| compound | space group | method | remark | ω_max(Γ) [1/cm] |
|---|---|---|---|---|
| ZrTeO4 | C2/m | ML-r2SCAN+rVV10 | without LO-TO splitting | 792 |
| KAg7Rh8S16 (potassium silver rhodium sulfide) | Cm | ML-r2SCAN | without LO-TO splitting | 389 |
| BaY2PdO5 | P-1 | ML-HSE06 | without LO-TO splitting | 689 |
| Zn4Ta2O9 | P-3c1 | ML-HSE06 | without LO-TO splitting | 811 |
| RuIrTaSe6 | P-1 | ML-r2SCANh | without LO-TO splitting | 285 |
| Na2VGeTe4As4 | P6222 | ML-r2SCAN+rVV10 | without LO-TO splitting | 278 |
| Gd4Ag3Bi3S6O30 | R-3 | ML-r2SCAN | without LO-TO splitting | 1156 |
| InTa3S6 (indium tantalum sulfide) | P63/mcm | ML-r2SCAN | without LO-TO splitting | 397 |
| CaCeAlCrO6 | P1 | ML-r2SCAN | without LO-TO splitting | 749 |
| Na6CaF12 (sodium calcium fluoride) | C2/m | ML-r2SCAN | without LO-TO splitting | 493 |
| CaSb2S4 | R32 | ML-r2SCAN+rVV10 | without LO-TO splitting | 314 |
| FrBr3 (francium bromide) | Pnma | ML-r2SCAN+rVV10 | without LO-TO splitting | 209 |